Surrogate-model predictions

B₁₃C₂(0001) [R3̄m] covered by PaIr₃(111) [Pm3̄m] by surrogate r²SCAN+rVV10 → work of separation 5.38 J/m²
Cmcm TiSi2(010) on P63mc CuI(11-20) by surrogate r²SCAN+rVV10 (remark: this method failed a lab check: work of separation) → work of separation 1.19 J/m²
C(0001) [P6₃/mmc] covered by LaZn(110) [Pm3̄m] by surrogate r²SCAN+rVV10 → work of separation 0.87 J/m²
Pm-3m YB6(110) on Pm-3m BaMoO3(100) by surrogate r²SCAN+rVV10 → work of separation 2.73 J/m²
R-3m Y2C(10-14) on Cmcm Ca3VN3(010) by surrogate r²SCAN+rVV10 (remark: this method failed a lab check: work of separation) → work of separation 1.06 J/m²
Ir(001)/Ta₂C(0001) (anti-CdI2 type) by surrogate r²SCAN+rVV10 (remark: this method has passed no lab check, and failed one on pairs that react) → work of separation 7.35 J/m²
Y₂C(0001) [R3̄m] covered by V₃Si(110) [Pm3̄n] by surrogate r²SCAN+rVV10 → work of separation 2.7 J/m²
P4/mmm CuAu(101) on P42/mnm SnO2(110) by surrogate r²SCAN+rVV10 (remark: this method failed a lab check: work of separation) → work of separation 1.38 J/m²